# Machine-learning estimates for materials that may not exist (not first-principles results)

We ran an ML model of a dielectric-dependent hybrid + SOC on the interface of PbTi0.25Ge0.75O3 with PbTiO3 grown on SrTiO3(001) (remark: this method failed a lab check) and found that its conduction band offset (PbTiO3 relative to PbTi0.25Ge0.75O3) is -0.05 eV.
We ran an ML model of a dielectric-dependent hybrid + SOC on the interface of LaAl0.75Y0.25O3 with BaGeO3 grown on BaTiO3(001) (remark: this method failed a lab check) and found that its conduction band offset (BaGeO3 relative to LaAl0.75Y0.25O3) is -4.04 eV.
We ran an ML model of a dielectric-dependent hybrid + SOC on the interface of NaSbO3 with KTaO3 grown on KNbO3(001) (remark: this method failed a lab check) and found that its conduction band offset (KTaO3 relative to NaSbO3) is 1.34 eV.
We ran an ML model of a dielectric-dependent hybrid + SOC on the interface of PbHf0.75Sn0.25O3 with YScO3 grown on KTaO3(001) (remark: this method failed a lab check) and found that its conduction band offset (YScO3 relative to PbHf0.75Sn0.25O3) is 2.90 eV.
When the interface of LaGa0.75Sc0.25O3 with CaSnO3 grown on KNbO3(001) is calculated with an ML model of a dielectric-dependent hybrid + SOC (remark: this method failed a lab check), the conduction band offset (CaSnO3 relative to LaGa0.75Sc0.25O3) is -2.29 eV.
When the interface of BiScO3 with AgTaO3 grown on Ba0.5Pb0.5Zr0.5Ge0.5O3(001) is calculated with an ML model of a dielectric-dependent hybrid + SOC (remark: this method failed a lab check), the conduction band offset (AgTaO3 relative to BiScO3) is -0.33 eV.
We ran an ML model of a dielectric-dependent hybrid + SOC on Sr0.5Ca0.5TiO3/La0.5Y0.5ScO3 on SrTiO3(001) (remark: this method failed a lab check) and found that its conduction band offset (La0.5Y0.5ScO3 relative to Sr0.5Ca0.5TiO3) is 2.65 eV.
We ran an ML model of a dielectric-dependent hybrid + SOC on the interface of CaSnO3 with PbHfO3 grown on LaScO3(001) (remark: this method failed a lab check) and found that its conduction band offset (PbHfO3 relative to CaSnO3) is 0.29 eV.